ML-HSE06+SOC gives the interface of AlGaAs (31.25% Al) with HgMgSe (37.5% Hg) grown on GaAs(110) (remark: this method failed a lab check) a CBM of Hg0.375Mg0.625Se relative to Al0.3125Ga0.6875As of -0.72 eV.

ML-HSE06+SOC predicts that the interface of Hg0.3125Zn0.6875S0.3125Se0.6875 with Al0.8125Ga0.1875As0.5P0.5 grown on GaAs(001) (remark: this method failed a lab check) has a CBM of Al0.8125Ga0.1875As0.5P0.5 relative to Hg0.3125Zn0.6875S0.3125Se0.6875 of 0.61 eV.

ML-HSE06+SOC predicts that the interface of GaAsP (18.75% P) with AlP grown on AlAs0.625P0.375(001) (remark: this method failed a lab check) has a CBM of AlP relative to GaAs0.8125P0.1875 of -0.52 eV.

ML-HSE06+SOC gives the interface of Hg0.125Mg0.875S0.75Te0.25 with In0.0625Al0.5625Ga0.375Sb grown on InP(001) (remark: this method failed a lab check) a CBM of In0.0625Al0.5625Ga0.375Sb relative to Hg0.125Mg0.875S0.75Te0.25 of 0.40 eV.

ML-HSE06+SOC gives the interface of CdSTe (87.5% Te) with MgTe grown on Zn0.125Cd0.875Te(001) (remark: this method failed a lab check) a CBM of MgTe relative to CdS0.125Te0.875 of 1.20 eV.

ML-HSE06+SOC predicts that In0.8125Ga0.1875As/In0.3125Al0.6875As0.9375P0.0625 on Si0.5Ge0.5(110) (remark: this method failed a lab check) has a CBM of In0.3125Al0.6875As0.9375P0.0625 relative to In0.8125Ga0.1875As of 0.52 eV.

ML-HSE06+SOC predicts that the interface of In0.1875Al0.375Ga0.4375As with Ge grown on GaAs(110) (remark: this method failed a lab check) has a CBM of Ge relative to In0.1875Al0.375Ga0.4375As of -0.19 eV.

ML-HSE06+SOC predicts that Al0.125Ga0.875Sb/In0.6875Al0.3125As0.75Sb0.25 on CdSe(001) (remark: this method failed a lab check) has a CBM of In0.6875Al0.3125As0.75Sb0.25 relative to Al0.125Ga0.875Sb of -0.56 eV.

ML-HSE06+SOC predicts that the interface of AlAs with In0.0625Al0.1875Ga0.75As0.375P0.625 grown on GaAs(001) (remark: this method failed a lab check) has a CBM of In0.0625Al0.1875Ga0.75As0.375P0.625 relative to AlAs of 0.13 eV.

ML-HSE06+SOC predicts that the interface of In0.5Al0.5As0.375P0.625 with In0.0625Al0.3125Ga0.625As0.125Sb0.875 grown on In0.75Al0.25As(001) (remark: this method failed a lab check) has a CBM of In0.0625Al0.3125Ga0.625As0.125Sb0.875 relative to In0.5Al0.5As0.375P0.625 of 0.30 eV.

ML-HSE06+SOC gives the interface of Ge with Si0.46875Ge0.40625Sn0.125 grown on Si(001) (remark: this method failed a lab check) a CBM of Si0.46875Ge0.40625Sn0.125 relative to Ge of -0.29 eV.

ML-HSE06+SOC gives the interface of In0.6875Ga0.3125As0.5P0.5 with InAlAs (50% In) grown on In0.1875Al0.8125As(001) (remark: this method failed a lab check) a CBM of In0.5Al0.5As relative to In0.6875Ga0.3125As0.5P0.5 of 0.40 eV.

ML-HSE06+SOC gives the interface of MgSeTe (87.5% Te) with Hg0.5Zn0.0625Cd0.4375Te grown on CdTe(001) (remark: this method failed a lab check) a CBM of Hg0.5Zn0.0625Cd0.4375Te relative to MgSe0.125Te0.875 of -1.44 eV.

ML-HSE06+SOC gives the interface of HgMgS (18.75% Hg) with AlGaAs (37.5% Al) grown on GaAs(001) (remark: this method failed a lab check) a CBM of Al0.375Ga0.625As relative to Hg0.1875Mg0.8125S of 0.49 eV.

ML-HSE06+SOC predicts that In0.5Ga0.5As0.625P0.375/InP on InP(001) (remark: this method failed a lab check) has a CBM of InP relative to In0.5Ga0.5As0.625P0.375 of 0.12 eV.

ML-HSE06+SOC predicts that the interface of GaP with InAlP (6.25% In) grown on GaAs(001) (remark: this method failed a lab check) has a CBM of In0.0625Al0.9375P relative to GaP of -0.28 eV.

ML-HSE06+SOC gives the interface of AlGaSb (56.25% Al) with MgSe grown on GaSb(001) (remark: this method failed a lab check) a CBM of MgSe relative to Al0.5625Ga0.4375Sb of -0.19 eV.

ML-HSE06+SOC gives the interface of GaAsP (6.25% P) with Ga0.0625Al0.9375As0.75P0.25 grown on GaAs(001) (remark: this method failed a lab check) a CBM of Ga0.0625Al0.9375As0.75P0.25 relative to GaAs0.9375P0.0625 of -0.02 eV.

ML-HSE06+SOC gives the interface of InGaAs (56.25% In) with Al0.4375Ga0.5625As0.5625Sb0.4375 grown on InP(001) (remark: this method failed a lab check) a CBM of Al0.4375Ga0.5625As0.5625Sb0.4375 relative to In0.5625Ga0.4375As of 0.87 eV.

ML-HSE06+SOC predicts that the interface of InAsP (75% P) with In0.625Ga0.375As0.4375Sb0.5625 grown on GaAs(001) (remark: this method failed a lab check) has a CBM of In0.625Ga0.375As0.4375Sb0.5625 relative to InAs0.25P0.75 of 0.02 eV.

ML-HSE06+SOC predicts that the interface of SiGe (34.375% Ge) with SiGe (25% Ge) grown on Si0.78125Ge0.21875(110) (remark: this method failed a lab check) has a CBM of Si0.75Ge0.25 relative to Si0.65625Ge0.34375 of -0.04 eV.

ML-HSE06+SOC gives the interface of In0.375Al0.4375Ga0.1875P with Si0.09375Ge0.8125Sn0.09375 grown on GaAs(001) (remark: this method failed a lab check) a CBM of Si0.09375Ge0.8125Sn0.09375 relative to In0.375Al0.4375Ga0.1875P of -0.09 eV.

ML-HSE06+SOC predicts that Al0.1875Ga0.8125As/AlP on AlP(001) (remark: this method failed a lab check) has a CBM of AlP relative to Al0.1875Ga0.8125As of -0.57 eV.

ML-HSE06+SOC predicts that InAs0.5625P0.4375/In0.5625Al0.4375As0.5625P0.4375 on GaAs(001) (remark: this method failed a lab check) has a CBM of In0.5625Al0.4375As0.5625P0.4375 relative to InAs0.5625P0.4375 of 0.64 eV.

ML-HSE06+SOC predicts that the interface of Al0.875Ga0.125As0.25Sb0.75 with In0.6875Ga0.3125As0.6875Sb0.3125 grown on GaSb(001) (remark: this method failed a lab check) has a CBM of In0.6875Ga0.3125As0.6875Sb0.3125 relative to Al0.875Ga0.125As0.25Sb0.75 of -1.09 eV.

ML-HSE06+SOC predicts that the interface of In0.4375Ga0.5625As0.625P0.375 with AlP grown on Zn0.4375Cd0.5625Se(110) (remark: this method failed a lab check) has a CBM of AlP relative to In0.4375Ga0.5625As0.625P0.375 of 0.22 eV.

ML-HSE06+SOC gives the interface of GaAsSb (68.75% Sb) with In0.1875Al0.6875Ga0.125As0.375Sb0.625 grown on InAs(001) (remark: this method failed a lab check) a CBM of In0.1875Al0.6875Ga0.125As0.375Sb0.625 relative to GaAs0.3125Sb0.6875 of 0.61 eV.

ML-HSE06+SOC predicts that the interface of InGaAs (31.25% In) with In0.875Ga0.125As0.4375P0.5625 grown on GaAs(001) (remark: this method failed a lab check) has a CBM of In0.875Ga0.125As0.4375P0.5625 relative to In0.3125Ga0.6875As of -0.03 eV.

ML-HSE06+SOC predicts that the interface of InGaAs (50% In) with GaAsSb (25% Sb) grown on InP(110) (remark: this method failed a lab check) has a CBM of GaAs0.75Sb0.25 relative to In0.5Ga0.5As of 0.15 eV.

ML-HSE06+SOC gives the interface of InP with Hg0.125Cd0.6875Mg0.1875Se grown on InP(001) (remark: this method failed a lab check) a CBM of Hg0.125Cd0.6875Mg0.1875Se relative to InP of -0.28 eV.

ML-HSE06+SOC gives the interface of GaSb with InGaP (93.75% In) grown on InAs(001) (remark: this method failed a lab check) a CBM of In0.9375Ga0.0625P relative to GaSb of -0.48 eV.

ML-HSE06+SOC predicts that the interface of GaAs with InGaP (93.75% In) grown on InP(001) (remark: this method failed a lab check) has a CBM of In0.9375Ga0.0625P relative to GaAs of 0.09 eV.